Task: estimate the ML-r²SCAN+rVV10 with HSE06 band edges result for Ru (0001) on TeO2 (101).
Answer: Schottky barrier Φn 1.8 eV

Task: estimate the ML-r²SCAN+rVV10 with HSE06 band edges result for Mg(0001) on Zr-ended CaZrO3(010) (orthorhombic perovskite structure).
Answer: Schottky barrier Φn 1.2 eV

Task: estimate the ML-r²SCAN+rVV10 with HSE06 band edges result for Pt3Sn (111) on LaPO4 (010).
Answer: Schottky barrier Φn 4.2 eV

Q: What does ML-r²SCAN+rVV10 with HSE06 band edges give for Ta(110) on BeAl2O4(100) (olivine structure)?
A: The Schottky barrier Φn is 4.3 eV.

Task: estimate the ML-r²SCAN+rVV10 with HSE06 band edges result for Sn (100) on ZnO (10−10).
Answer: Schottky barrier Φn -0.2 eV

Q: What does ML-r²SCAN+rVV10 with HSE06 band edges give for Os (0001) on LiYF4 (112)?
A: The Schottky barrier Φn is 4.5 eV.

Q: What does ML-r²SCAN+rVV10 with HSE06 band edges give for Cu (001) on LiCl (001)?
A: The Schottky barrier Φn is 3.7 eV.

Task: estimate the ML-r²SCAN+rVV10 with HSE06 band edges result for La (001) on SnO2-terminated BaSnO3 (001).
Answer: Schottky barrier Φn -0.7 eV

Q: What does ML-r²SCAN+rVV10 with HSE06 band edges give for Ir (001) on BaO (110)?
A: The Schottky barrier Φn is 1.0 eV.

Task: estimate the ML-r²SCAN+rVV10 with HSE06 band edges result for Au(001) on YVO4(110) (zircon structure).
Answer: Schottky barrier Φn 0.6 eV

Q: What does ML-r²SCAN+rVV10 with HSE06 band edges give for AgMg (110) on β-gallia-type Ga2O3 (100)?
A: The Schottky barrier Φn is 0.1 eV.

Q: What does ML-r²SCAN+rVV10 with HSE06 band edges give for Pb(111) on LaGaO3(120) (orthorhombic perovskite structure)?
A: The Schottky barrier Φn is 2.1 eV.